ML estimates (not first-principles results).

When Lu6MoO12 (space group R-3) is calculated with ML-DFT (r2SCAN) (remark: without LO-TO splitting), the top optical phonon is 788 cm-1.
When the crystalline W3HfC4/Al2O3 interface, with 7 O/nm² at the interface is calculated with ML-DFT (r2SCAN) (remark: a learned potential made the glass), the unrelaxed work of separation is 1.80 J/m².
We ran ML-DFT (r2SCAN) on Gd4Al2O9 (space group P2_1/c) and found that its shear modulus is 64 GPa.
We ran ML-DFT (r2SCAN) on LiGeTaO5 (space group C2/c) and found that its mean linear thermal expansion at 300 K is 7.2 ppm/K.
When the BaHfxSn1−xO3 (x = 0.75)/Sr0.5Pb0.5Zr0.75Ti0.25O3 heterojunction on a (001) CaZrO3 substrate is calculated with an ML model of a dielectric-dependent hybrid+SOC (remark: this method failed a lab check), the electron barrier from the first layer into the second is -1.45 eV.
We ran ML-DFT (r2SCAN) on Ca2CuSnGeP (space group I4_1md) and found that its energy of formation is -0.67 eV/atom.
We ran ML-r²SCAN+rVV10 on amorphous Si64Ta36 oxynitride with 54% N (remark: a learned potential made the glass) and found that its formation energy is -1.90 eV/atom.
We ran ML-DFT (r2SCAN) on amorphous Si45Sc22Al22Ti11 oxynitride with 25% N (remark: a learned potential made the glass) and found that its formation energy is -2.63 eV/atom.
When N_{S} in BiInS3 (space group Pnma) (in the growth that favours it most) is calculated with ML-r²SCAN+rVV10 with HSE06 band edges (remark: further charges may be stable), the formation energy with Fermi level in mid gap is 2.67 eV.
We ran ML-r²SCAN with HSE06 band edges on the 4H-SiC(000-1)/Pd2Ge interface (remark: this method failed a lab check) and found that its electron barrier is 1.13 eV.
We ran ML-r²SCAN+D3 on amorphous Ge–Sb–Te–Se (24 at.% Ge, 12 at.% Sb, 24 at.% Te and 40 at.% Se) (remark: a learned potential made the glass) and found that its estimated gap without tail states is 1.30 eV.
When Nb3Ga on GaN(0001) is calculated with ML-DFT (r2SCAN), the interface energy is 0.64 J/m².
We ran ML-DFT (r2SCAN) on the (111) surface of PdAu14Sn (space group Amm2) and found that its surface energy is 0.87 J/m2.
We ran ML-r²SCAN with HSE06 band edges on the Ge(111)/AuZn interface (remark: this method failed a lab check) and found that its electron barrier is 0.71 eV.
When the (30-1) surface of LaSc3O6 (space group P21/m) is calculated with ML-DFT (r2SCAN), the ionization energy is 6.07 eV.
We ran ML-HSE06+SOC on In0.5Ga0.5As/In0.625Al0.375As on InAs(001) (remark: this method failed a lab check) and found that its hole barrier from the first layer into the second is 0.24 eV.